According to ML-r2SCAN+rVV10, an Al(111)/Nb-terminated Nb2AlC(0001) stack (remark: this method failed a lab check) has a W_sep of 4.03 J/m².